Machine-learning estimates, not calculations

Task: estimate the ML-HSE06 result for Cᵢ–B_{Al} in wurtzite aluminum nitride (P6₃mc).
Answer: pair binding energy (B_{Al}⁰ + Cᵢ⁺⁴ -> (B_{Al}-Cᵢ)⁺⁴, energy released on pairing) 2.31 eV